Surrogate-model predictions

Crystal & Functional & Work per unit area to separate the interface into two free surfaces [J/m2] \\
\hline
Pnma ZrGe(010) on P63/mmc Lu(0001) & ML-predicted r2SCAN+rVV10 & 2.83 \\